Estimates, from a fitted model

For each compound: ML-estimated dielectric constant; ML-estimated bandgap [eV]; ML-estimated bulk modulus [GPa]
cadmium zirconium niobium oxide (CdZrNb2O8), 27.1 4.02 169
Ba2TbCe0.018Ta0.02Nb0.98O6.036, 41.1 3.73 144
CaTa0.95Ru0.05O2N, 59 2.08 176
In0.96As0.04Br3, 8.3 3.19 14.7
Ca2MgNbO6, 20.8 3.93 147
Pb0.97In0.03Te, 367 0.34 40.4
strontium neodymium tantalum oxide (Sr3NdTa3O12), 28.1 4.43 126
MgNa2GeO4, 6.7 5.10 68
Bi4Si3O11.9S0.1, 15.8 4.33 70
GeIrO4, 14.6 1.27 270
Ca2EuTaO6, 26.5 3.43 141
Fe2SO2, 13.2 1.30 94
VIn2SnDyO9, 15.5 3.15 148
Ca3LaNb3O12, 34.1 4.27 126
Sr2LiReO6, 21.4 2.47 102
YTiVO6, 17.5 2.84 131
calcium gadolinium aluminum oxide (Ca4GdAl3O10), 12.3 6.19 123
Mn2TiSi2O8, 17.1 2.54 131
Cl2PTa, 10.9 1.40 30.0
PbMn0.6Hf0.4O3, 155 2.10 118
SrPH5O6, 7.1 7.01 43.7
titanium gadolinium lead oxide (TiGdPbO6), 25.2 2.74 143
WGa4Ca4BaO14, 13.1 4.46 87
calcium magnesium telluride (Ca3MgTe4), 12.3 3.16 40.7
Dy2Ba3SO5, 19.7 3.77 87
potassium tantalum aluminum oxide (KTaAl2O6), 11.7 5.14 112
SmSr4B3O10 (#8), 10.9 5.81 84
rubidium neodymium iodide (RbNdI4), 7.5 3.36 12.4
Ce0.55Bi0.45TiTaO6, 97 2.68 141
LuTiNbO6, 24.4 3.62 162
MnAs2CoO7, 9.1 3.17 91
CoMn3P6S19, 8.4 2.36 26.5